Estimated by a model fitted to DFT

We ran ML-predicted r²SCAN+rVV10 on Cu (100) (Fm-3m)/SnO (001) (P4/nmm) (remark: this method failed a lab check: work of separation) and found that its separation work is 1.3 J/m2.

We ran ML-predicted r²SCAN+rVV10 on ZrO2 (210) (Pca21)/InF3 (01-12) (R-3c) and found that its separation work is 1.53 J/m2.

When Hf3Ge2 (100) (P4/mbm)/Ba3SiO5 (001) (I4/mcm) is calculated with ML-predicted r²SCAN+rVV10 (remark: this method failed a lab check: work of separation), the separation work is 1.76 J/m2.

When R-3m NaScO2(0001) on Cmcm BaPdS2(110) is calculated with ML-predicted r²SCAN+rVV10, the separation work is 1.09 J/m2.

When HfO2 (010) (Pbca)/ZnPtF6 (01-12) (R-3) is calculated with ML-predicted r²SCAN+rVV10, the separation work is 1.6 J/m2.

We ran ML-predicted r²SCAN+rVV10 on SnF3 (111) (Fm-3m)/BaBiO3 (001) (C2/m) and found that its separation work is 1.37 J/m2.

We ran ML-predicted r²SCAN+rVV10 on P-421c Pd4Se(110) on Cmcm NiB(010) and found that its separation work is 3.86 J/m2.

When Pnma TiB(001) on Pm-3m MgPd(110) is calculated with ML-predicted r²SCAN+rVV10, the separation work is 2.83 J/m2.

When P2/c ScTaO4(010) on P2/c InTaO4(010) is calculated with ML-predicted r²SCAN+rVV10, the separation work is 2.19 J/m2.

We ran ML-predicted r²SCAN+rVV10 on NiS (11-20) (R3m)/Pt3Si (11-1) (C2/m) and found that its separation work is 1.79 J/m2.

When KLaS2 (0001) (R-3m)/CdS (0001)A (P63mc) is calculated with ML-predicted r²SCAN+rVV10, the separation work is 0.49 J/m2.

We ran ML-predicted r²SCAN+rVV10 on TiSi2 (021) (Cmcm)/LaRh (111) (Cmcm) and found that its separation work is 2.77 J/m2.

When CaSO4 (001) (Cmcm)/Na2PtO2 (011) (Immm) is calculated with ML-predicted r²SCAN+rVV10, the separation work is 0.46 J/m2.

We ran ML-predicted r²SCAN+rVV10 on Al (110) (Fm-3m)/K2PtCl4 (001) (P4/mmm) (remark: this method failed a lab check: work of separation) and found that its separation work is 0.17 J/m2.

We ran ML-predicted r²SCAN+rVV10 on F-43m AlP(100) on C2/m As2Te3(001) and found that its separation work is 1.1 J/m2.

When MoTe2 (0001) (P63/mmc)/RbTbSe2 (11-20) (R-3m) is calculated with ML-predicted r²SCAN+rVV10, the separation work is 0.35 J/m2.

When CrO2 (100) (P42/mnm)/Nb3Ge (110) (Pm-3n) is calculated with ML-predicted r²SCAN+rVV10, the separation work is 4.2 J/m2.

We ran ML-predicted r²SCAN+rVV10 on YCuO2 (11-22) (P63/mmc)/BaSnO3 (110) (Pm-3m) and found that its separation work is 1.92 J/m2.

When CrSb (10-10) (P63/mmc)/Ta3B2 (111) (P4/mbm) is calculated with ML-predicted r²SCAN+rVV10, the separation work is 3.35 J/m2.

When Fm-3m BaF2(111) on Cmcm DyCl3(010) is calculated with ML-predicted r²SCAN+rVV10, the separation work is 0.2 J/m2.

We ran ML-predicted r²SCAN+rVV10 on Pnma Ru2Si(100) on F-43m AlP(110) (remark: this method failed a lab check: work of separation) and found that its separation work is 3.27 J/m2.

We ran ML-predicted r²SCAN+rVV10 on Pd2Si (0001) (P-62m)/Co (0001) (P63/mmc) and found that its separation work is 3.54 J/m2.

We ran ML-predicted r²SCAN+rVV10 on YB12 (111) (Fm-3m)/GeO2 (101) (P42/mnm) (remark: this method failed a lab check: work of separation) and found that its separation work is 3.25 J/m2.

We ran ML-predicted r²SCAN+rVV10 on Pmn21 Ag3PS4(010) on Cmcm La3TaO7(110) and found that its separation work is 0.81 J/m2.